Neural-network predictions for real and hypothetical materials (not simulated directly)

We ran ML-r2SCAN on Hf2Rh [I4_1/amd, tetragonal] and found that its resistivity at 300 K is 46 μΩ cm. We ran ML-HSE06 on La16ZnSi7CO34 [P-1, triclinic] and found that its estimated band gap is 2.5 eV. When La2MgCu4O9 [Pna21] is calculated with ML-r2SCAN+U, the estimated band gap is 0.6 eV. We ran ML-r2SCAN on Ni2Sc6O11 [P-1, triclinic] and found that its static permittivity is 16. When a neutral Sr vacancy (VSr) in Sr3Zn2In7NiPt4 [P-1, triclinic] (Sr-rich chemical potentials) is calculated with ML-r2SCAN, the defect formation energy is 3.3 eV. We ran ML-r2SCAN on Nd3La2Ga3O12 [Ia-3d, cubic] and found that its shear modulus is 59 GPa. When amorphous aluminum-arsenic-selenium-sulfur (26 at.% Al, 25 at.% As, 24 at.% Se and 25 at.% S) is calculated with ML-r2SCAN+rVV10 (remark: a learned potential made the glass), the Young's modulus is 33 GPa. When cubic Si(100) with a rhombohedral LiCoO2(10-14) overlayer, fit 4 is calculated with ML-r2SCAN+rVV10 with HSE06 band edges, the valence offset (film less substrate) is -2.0 eV. When Fr2RbCuF6 [Fm-3m, cubic] is calculated with ML-HSE06 with spin-orbit coupling where it matters, averaged at 300 K, over all directions, the mean hole mass in HSE06 is 14 mₑ. When TiRe on AlGaAs2(001) is calculated with ML-r2SCAN with HSE06 band edges (remark: this method failed a lab check), the electron barrier is 0.8 eV. We ran ML-HSE06 on the (210) surface of GaSbO3 [Pcca, orthorhombic] (from the bulk band edges) and found that its ionization potential is 6.7 eV. When CsLa3Zr2Ge9N18 [I4/mmm, tetragonal] is calculated with ML-r2SCAN, the electronic permittivity is 5.9. We ran ML-r2SCAN on Mg4NpN4 [C2/m, monoclinic] and found that its mean electron mass is 2.0 electron masses. We ran ML-r2SCAN+rVV10 with HSE06 band edges on cubic CdTe(100) contacted by monoclinic Co2Al9(101) (remark: this method failed a lab check) and found that its electron barrier is 0.4 eV. When Mg2P2O7 [P2_1/c, monoclinic] is calculated with ML-r2SCAN, the hole mass is 5 m_e. We ran ML-r2SCAN+rVV10 with HSE06 band edges on orthorhombic Te2SO7(010) with a rhombohedral CaCO3(0001) overlayer and found that its valence offset (film less substrate) is 2.4 eV. We ran ML-r2SCAN on the (211) surface of LiAgGa2S4 [I-4, tetragonal] and found that its ionization potential is 5.9 eV. When the HfSi–AlP(110) interface is calculated with ML-r2SCAN, the interface energy is 1.0 J/m². We ran ML-HSE06 on ordered Cd0.5Zn0.5Te0.5Se0.5 [I2_12_12_1, orthorhombic] and found that its electronic permittivity is 6.8. We ran ML-HSE06 on a vanadium-for-Li substitution in Li3PO4 [Pmn2_1, orthorhombic] (remark: further charges may be stable) and found that its transition level above valence band (0/-1) is 7.0 eV. We ran ML-r2SCAN+rVV10 on Mg12Bi5SbAs4P2 [P1, triclinic] and found that its mean electron mass is 0.24 electron masses. When the (151) surface of Ta5Pt [Cmmm, orthorhombic] is calculated with ML-r2SCAN, the surface energy is 2.8 J/m². We ran ML-HSE06 on the (11-1) surface of Tm2TeO6 [P2/c, monoclinic] (from the bulk band edges) (remark: 4f levels left out) and found that its ionization potential is 8.1 eV. When ScGe on diamond(001) is calculated with ML-r2SCAN with HSE06 band edges (remark: this method failed a lab check), the electron barrier is 4.0 eV. We ran ML-r2SCAN on Gd2Ti4P4Pd2W [P4/mmm, tetragonal] and found that its shear modulus is 68 GPa. We ran ML-r2SCAN on CoGaGe [R-3m] and found that its shear modulus is 48 GPa. We ran ML-r2SCAN+rVV10 on TlFBr2 [P31c, trigonal] and found that its energy of formation is -1.0 eV per atom. We ran ML-r2SCAN+rVV10 with HSE06 band edges on Zn(0001) on SrHfO3(001) and found that its electron barrier is 2.0 eV. When Sr3MgGa3Pd3 [R-3m] is calculated with ML-r2SCAN, the plasma frequency is 3.8 eV. When the (301) surface of NaInSnS4 [I-4, tetragonal] is calculated with ML-r2SCAN+rVV10, the surface energy is 0.5 J/m². When the (0001) surface of SnNiFeF6 [P-31c] (from the bulk band edges) is calculated with ML-HSE06, the ionization potential is 5.5 eV. When Be(0001) on W-ended WC(0001) (tungsten carbide structure) is calculated with ML-r2SCAN+rVV10 (remark: this method failed a lab check), the work of separation is 4.5 J/m².